Estimates for ideal, clean interfaces

Crystal & Functional & Remark & Result \\
\hline
hexagonal NbB2(10-11)/high-temperature BaGeO3(001) interface & ML-predicted r2SCAN+rVV10 & this method failed a lab check: work of separation & separation work 0.9 J m⁻² \\
NiAs-type RhTe(10-11)/orthorhombic NiGe(101) interface & ML-predicted r2SCAN+rVV10 & - & separation work 2.37 J m⁻² \\
Hf(0001) on LaScO3(010) (orthorhombic perovskite structure) & ML-predicted r2SCAN+rVV10 & this method failed a lab check: a work of adhesion's change between two substrates & ideal work of separation (W_sep) 2.11 J m⁻² \\
orthorhombic CuSe2(010)/cubic Ti2C(111) interface & ML-predicted r2SCAN+rVV10 & - & separation work 4.18 J m⁻² \\
P63/mmc Ho(0001) on Cmcm ScGe(001) & ML-predicted r2SCAN+rVV10 & - & separation work 2.45 J m⁻² \\
orthorhombic ScSi(010)/rhombohedral RbLuS2(10-14) interface & ML-predicted r2SCAN+rVV10 & this method failed a lab check: work of separation & separation work 1.05 J m⁻² \\
β-Mn-type Mo3Al2C(110)/cubic MgTe2(110) interface & ML-predicted r2SCAN+rVV10 & this method failed a lab check: work of separation & separation work 2.38 J m⁻² \\
hexagonal TaS2(0001)/CrSi2-type NbGe2(0001) interface & ML-predicted r2SCAN+rVV10 & - & separation work 1.36 J m⁻² \\
3C-Ag(110)/trigonal SiO2(10-11) interface & ML-predicted r2SCAN+rVV10 & this method failed a lab check: work of separation & separation work 1.41 J m⁻² \\
hexagonal WC(11-20)/1:2 ordered perovskite Ba3MgNb2O9(0001) interface & ML-predicted r2SCAN+rVV10 & this method failed a lab check: work of separation & separation work 2.33 J m⁻² \\
Cmc21 ZrGeTe4(010) on Pnma GdScO3(100) & ML-predicted r2SCAN+rVV10 & - & separation work 0.33 J m⁻² \\
hexagonal WN(0001)/rhombohedral Bi4Te3(10-14) interface & ML-predicted r2SCAN+rVV10 & this method failed a lab check: work of separation & separation work 2.54 J m⁻² \\
cubic V3Sb(110)/monoclinic ZrTe3(10-1) interface & ML-predicted r2SCAN+rVV10 & - & separation work 3.55 J m⁻² \\
hexagonal YB2(10-11)/CrB-type NiB(110) interface & ML-predicted r2SCAN+rVV10 & - & separation work 3.19 J m⁻² \\
trigonal Ti3O(0001)/CsCl-type ErMg(111) interface & ML-predicted r2SCAN+rVV10 & - & separation work 3.29 J m⁻² \\
tetragonal TaMoN(001)/tetragonal Zr2Si(211) interface & ML-predicted r2SCAN+rVV10 & - & separation work 2.46 J m⁻² \\
rhombohedral MoS2(0001)/tetragonal Sr3Ti2O7(001) interface & ML-predicted r2SCAN+rVV10 & - & separation work 0.46 J m⁻² \\
cubic K2PdCl6(111)/hexagonal Sc2O2S(0001) interface & ML-predicted r2SCAN+rVV10 & - & separation work 0.48 J m⁻² \\
TaN(10-10) (P-62m)/cubic LaNi2(110) interface & ML-predicted r2SCAN+rVV10 & - & separation work 3.55 J m⁻² \\
Pd(001) deposited on NaF(001) & ML-predicted r2SCAN+rVV10 & this method failed a lab check: a work of adhesion's change between two substrates & ideal work of separation (W_sep) 0.46 J m⁻² \\
tetragonal Mo3B2(100)/tetragonal HgCdTe2(100) [zincblende (110)] interface & ML-predicted r2SCAN+rVV10 & this method failed a lab check: work of separation & separation work 1.95 J m⁻² \\
hexagonal CaAgAs(0001)/trigonal CaZn2P2(0001) interface & ML-predicted r2SCAN+rVV10 & - & separation work 0.76 J m⁻² \\
P213 RhSi(111) on Fm-3m Al(111) & ML-predicted r2SCAN+rVV10 & - & separation work 3.37 J m⁻² \\
anti-ThCr2Si2-type Gd2BiO2(103)/face-centered cubic Au(111) interface & ML-predicted r2SCAN+rVV10 & - & separation work 1.24 J m⁻² \\
Sr(001) on TiO2-ended SrTiO3(001) (cubic perovskite structure) & ML-predicted r2SCAN+rVV10 & this method failed a lab check: a work of adhesion's change between two substrates & ideal work of separation (W_sep) 1.94 J m⁻² \\
orthorhombic NbB(001)/orthorhombic Mg2SiO4(100) interface & ML-predicted r2SCAN+rVV10 & this method failed a lab check: work of separation & separation work 1.55 J m⁻² \\
P4132 Mo3Al2C(100) on P63/mmc TiSe(10-10) & ML-predicted r2SCAN+rVV10 & - & separation work 2.77 J m⁻² \\
orthorhombic PtSi(100)/tetragonal ZrSiS(001) interface & ML-predicted r2SCAN+rVV10 & - & separation work 0.84 J m⁻² \\
F-43m AlP(111)A on P-3m1 SnSe2(0001) & ML-predicted r2SCAN+rVV10 & - & separation work 0.66 J m⁻² \\
monoclinic CoGe(100)/B2 HoHg(100) interface & ML-predicted r2SCAN+rVV10 & - & separation work 3.44 J m⁻² \\
I4/mmm NbGa3(101) on R-3c Fe2O3(01-12) & ML-predicted r2SCAN+rVV10 & this method failed a lab check: work of separation & separation work 1.49 J m⁻² \\
I4/mmm NbGa3(112) on Pm-3n Nb3Pt(100) & ML-predicted r2SCAN+rVV10 & - & separation work 4.25 J m⁻² \\